Surrogate-model predictions.

1. ZnBe7Te8 in F-43m: ML-r2SCAN+rVV10 and r2SCAN maximum piezoelectric energy-harvesting figure of merit (FOM) 0.65 GPa
2. orthorhombic PdCu2SiSe4 in No. 31: ML-DFT-r2SCAN maximum piezoelectric energy-harvesting figure of merit (FOM) 0.77 GPa
3. trigonal Zn3Se2O in No. 156: ML-r2SCAN+rVV10 and r2SCAN maximum piezoelectric energy-harvesting figure of merit (FOM) 0.88 GPa
4. tetragonal AlKO2 in No. 122: ML-r2SCAN+U and HSE06 maximum piezoelectric energy-harvesting figure of merit (FOM) 7.46 GPa
5. tetragonal BeAg2SiS4 in No. 121: ML-DFT-r2SCAN maximum piezoelectric energy-harvesting figure of merit (FOM) 0.82 GPa
6. Mn3La7O13F in C2: ML-r2SCAN+U and HSE06 maximum piezoelectric energy-harvesting figure of merit (FOM) 0.67 GPa
7. cubic Sn19Al4RbK4At in No. 217: ML-r2SCAN+rVV10 and r2SCAN maximum piezoelectric energy-harvesting figure of merit (FOM) 0.13 GPa
8. monoclinic P2O5 in No. 8: ML-DFT-r2SCAN maximum piezoelectric energy-harvesting figure of merit (FOM) 2.63 GPa
9. tetragonal Ga2CaSe4 in No. 82: ML-r2SCAN+rVV10 and r2SCAN maximum piezoelectric energy-harvesting figure of merit (FOM) 9.88 GPa
10. tetragonal AlHg2AgS4 in No. 121: ML-DFT-r2SCAN maximum piezoelectric energy-harvesting figure of merit (FOM) 4.77 GPa
11. cubic Hf3GeO8 in No. 215: ML-DFT-r2SCAN maximum piezoelectric energy-harvesting figure of merit (FOM) 9.45 GPa
12. tetragonal ordered Ba0.5Sr0.5WO4 in No. 119: ML-DFT-r2SCAN maximum piezoelectric energy-harvesting figure of merit (FOM) 0.03 GPa
13. orthorhombic RhSm3O6 in No. 36: ML-r2SCAN and HSE06 maximum piezoelectric energy-harvesting figure of merit (FOM) 2.56 GPa
14. tetragonal ordered K0.5Rb1.5RuF6 in No. 118: ML-DFT-r2SCAN maximum piezoelectric energy-harvesting figure of merit (FOM) 0.03 GPa
15. trigonal Cd3Te2Se in No. 156: ML-r2SCAN+rVV10 and r2SCAN maximum piezoelectric energy-harvesting figure of merit (FOM) 0.27 GPa
16. hexagonal Ba3Sb2Bi in No. 189: ML-r2SCAN+rVV10 and r2SCAN maximum piezoelectric energy-harvesting figure of merit (FOM) 0.00 GPa
17. monoclinic Ta2O5 in No. 8: ML-DFT-r2SCAN maximum piezoelectric energy-harvesting figure of merit (FOM) 6.04 GPa
18. BaGe4O9 in P321: ML-DFT-r2SCAN maximum piezoelectric energy-harvesting figure of merit (FOM) 0.24 GPa
19. trigonal Ca3Ga3SbV2O14 in No. 150: ML-DFT-r2SCAN maximum piezoelectric energy-harvesting figure of merit (FOM) 3.80 GPa
20. trigonal Zn4CaO5 in No. 156: ML-DFT-r2SCAN maximum piezoelectric energy-harvesting figure of merit (FOM) 21.33 GPa
21. AgAuCr2O4 in P-6m2: ML-DFT-r2SCAN maximum piezoelectric energy-harvesting figure of merit (FOM) 0.00 GPa
22. cubic ordered Mg0.125Cd0.875Te in No. 216: ML-r2SCAN+rVV10 and r2SCAN maximum piezoelectric energy-harvesting figure of merit (FOM) 0.10 GPa
23. cubic Al6Zn4O12S in No. 217: ML-DFT-r2SCAN maximum piezoelectric energy-harvesting figure of merit (FOM) 0.24 GPa
24. triclinic Ta2Ba6O11 in No. 1: ML-DFT-r2SCAN maximum piezoelectric energy-harvesting figure of merit (FOM) 0.24 GPa